Machine-learning estimates, not calculations

{"formula": "niobium carbide (100)/Cr3C(010) stack", "xc": "estimated r2SCAN+rVV10", "work of separation [J/m²]": 4.62}
{"formula": "antimony telluride (0001)/potassium selenide (111) stack", "xc": "estimated r2SCAN+rVV10", "work of separation [J/m²]": 0.21}
{"formula": "FeNi3(111)/V6C5(0001) stack", "xc": "estimated r2SCAN+rVV10", "work of separation [J/m²]": 5.07}
{"formula": "C2 Ni5Ge3(110) on Pnma NiGe(001)", "xc": "estimated r2SCAN+rVV10", "work of separation [J/m²]": 3.15}
{"formula": "yttrium diboride (10-11)/HoHg(111) stack", "xc": "estimated r2SCAN+rVV10", "work of separation [J/m²]": 2.32}
{"formula": "interface between barium(110) and calcium tungstate (112) (scheelite structure)", "xc": "estimated r2SCAN+rVV10", "remark": "this method failed a lab check: a work of adhesion's change between two substrates", "work of separation [J/m²]": 0.91}
{"formula": "P6/mmm YB2(11-20) on P21/m ZrTe3(001)", "xc": "estimated r2SCAN+rVV10", "work of separation [J/m²]": 1.86}
{"formula": "silver(110)/sodium(110) stack", "xc": "estimated r2SCAN+rVV10", "work of separation [J/m²]": 1.24}
{"formula": "AlInAs2(001) [zincblende (100)]/tin(IV) fluoride (001) stack", "xc": "estimated r2SCAN+rVV10", "work of separation [J/m²]": 0.59}
{"formula": "Zr5Ge3(10-10)/Sr2PdO3(001) stack", "xc": "estimated r2SCAN+rVV10", "remark": "this method failed a lab check: work of separation", "work of separation [J/m²]": 2.35}
{"formula": "TiAl(101) on ZrSiO4(100) (zircon structure)", "xc": "estimated r2SCAN+rVV10", "remark": "this method failed a lab check: a work of adhesion's change between two substrates", "work of separation [J/m²]": 1.34}
{"formula": "magnesium(0001)/potassium telluride (111) stack", "xc": "estimated r2SCAN+rVV10", "remark": "this method failed a lab check: work of separation", "work of separation [J/m²]": 0.23}
{"formula": "NbPd3(101)/potassium oxide (111) stack", "xc": "estimated r2SCAN+rVV10", "remark": "this method failed a lab check: work of separation", "work of separation [J/m²]": 1.25}
{"formula": "bcc tungsten(111)/Hf3Si2(111) stack", "xc": "estimated r2SCAN+rVV10", "work of separation [J/m²]": 4.56}
{"formula": "Pt2Te3(0001)/hexagonal cadmium sulfide (0001)A stack", "xc": "estimated r2SCAN+rVV10", "remark": "this method failed a lab check: work of separation", "work of separation [J/m²]": 0.35}
{"formula": "CaAg(001)/gallium phosphide (110) stack", "xc": "estimated r2SCAN+rVV10", "remark": "this method failed a lab check: work of separation", "work of separation [J/m²]": 1.69}
{"formula": "Fm-3m HoTe(100) on I4/mmm Ca4As2O(001)", "xc": "estimated r2SCAN+rVV10", "remark": "this method failed a lab check: work of separation", "work of separation [J/m²]": 0.59}
{"formula": "molybdenum monocarbide (10-11)/titanium trialuminide (101) stack", "xc": "estimated r2SCAN+rVV10", "work of separation [J/m²]": 3.54}
{"formula": "BeO2H2(011)/KErTe2(10-11) stack", "xc": "estimated r2SCAN+rVV10", "work of separation [J/m²]": 0.51}
{"formula": "zinc gallium telluride (100)/cadmium germanium arsenide (100) stack", "xc": "estimated r2SCAN+rVV10", "work of separation [J/m²]": 1.24}
{"formula": "niobium phosphide (001)/aluminum(110) stack", "xc": "estimated r2SCAN+rVV10", "work of separation [J/m²]": 3.48}
{"formula": "niobium diboride (10-11)/trichromium silicide (100) stack", "xc": "estimated r2SCAN+rVV10", "work of separation [J/m²]": 4.17}
{"formula": "LaCuO3(01-12)/calcium selenide (100) stack", "xc": "estimated r2SCAN+rVV10", "remark": "this method failed a lab check: work of separation", "work of separation [J/m²]": 1}
{"formula": "cobalt digermanide (201)/NdPdBi(110) stack", "xc": "estimated r2SCAN+rVV10", "remark": "this method failed a lab check: work of separation", "work of separation [J/m²]": 1.87}